Approximate values from a learned model

[ML-r2SCAN] NaAgSe in Pmn2₁: mh* = 0.6 mₑ